# Estimates from a network trained on simulations (not simulated directly)

Q: What does ML-r2SCAN+rVV10 with HSE06 band edges give for Al(001) bonded to La<sub>2</sub>SiO<sub>5</sub>(100) (X1 oxyorthosilicate structure)?
A: The φ<sub>Bn</sub> is 2.0 eV.

Task: estimate the ML-r2SCAN result for Cl<sub>6</sub>MgPd (P-31c, trigonal).
Answer: effective mass of electrons 7 m_e

Task: estimate the ML-r2SCAN result for Ca<sub>2</sub>GaO<sub>6</sub>Ru (P2<sub>1</sub>/c, monoclinic).
Answer: effective mass of electrons 2.3 m_e

Q: What does ML-r2SCAN give for LiO<sub>6</sub>Rb<sub>3</sub>Se<sub>2</sub> (P-3m1, trigonal)?
A: The estimated energy gap is 4.6 eV.